Source of all values: a machine-learned model estimating the named method's output, not calculations or measurements. Some random noise has been added.

Result for diamond cubic Si (Fd-3m) containing chlorine at an interstitial site attached to a cluster of two B substituted next to a vacancy, ML-HSE06 hybrid DFT level, capture energy (drop in energy on adding one neutral interstitial to the neutral cluster): about 5.1 eV.
The association energy (positive if bound) for neutral pair from neutral constituents that ML-HSE06 hybrid DFT assigns to the O_S–Ru_i complex in cubic ZnS is 1.2 eV.
The work of separation (relaxed separated slabs minus the joined interface, per unit area, with the impurity on its preferred side) that ML-r2SCAN meta-GGA assigns to the Sn(100)/rhombohedral trifluoride-type AlF3(01-12) junction incorporating 5.2e14 boron atoms per square centimetre (remark: not checked against measurements) is about 0.1 J m⁻².
For the pairing energy for neutral defects (energy cost of separating the pair) for Hf on Ge's site next to interstitial C in zinc-blende SiGe (F-43m, an ordered alloy), the ML-HSE06 hybrid DFT value is 2.3 eV.
This section concerns Bi(0001)/N-terminated TaN(10-12) (tungsten carbide type) with boron impurities at 1.4e15 cm⁻² between film and substrate (remark: this method has passed no lab check, and failed one on pairs that react), whose interfacial work of separation in ML-r2SCAN+rVV10 is 0.6 J m⁻².
In the ML-HSE06 hybrid DFT description of the defect in diamond-cubic Ge (Fd-3m) made by adding copper at an interstitial site to a vacancy with four As on neighbouring lattice sites (remark: all defects neutral), the interstitial-to-cluster binding energy is 2.80 eV.
In ML-r2SCAN meta-GGA, the segregation energy (minimum dopant energy over interface sites minus its energy within the semiconductor) associated with arsenic substituting for Si at the interface that SiGe(100) forms with amorphous La0.6Sc0.4O1.5 (remark: an idealized interface; a learned potential made the glass) is -0.2 eV.
